ML estimates for known or invented materials (not first-principles results).

Q: What does ML-r²SCAN+U and HSE06 give for Ni6SnGeO10 (P2/m)?
A: The sub-gap reflectivity R is 0.12.

Q: What does ML-r²SCAN+rVV10 give for Cs2CdZnP2 (Ibam)?
A: The cohesive energy of the solid is 2.5 eV per atom.

Q: What does ML-r²SCAN+rVV10 give for amorphous Si82Ba18 oxide (remark: a learned potential made the glass)?
A: The average cation coordination number is 4.6.

Q: What does ML-DFT (r2SCAN) give for ZrW2O8 (Pmn21, No. 31)?
A: The phonon free energy Fph(50 K) is 70 meV/atom.